Surrogate-model predictions

formula  theory  remark  work of separation [J m⁻²]
TbHg (110) (Pm-3m)/GaP (110) (F-43m) interface  ML-predicted r2SCAN+rVV10  this method failed a lab check: work of separation  2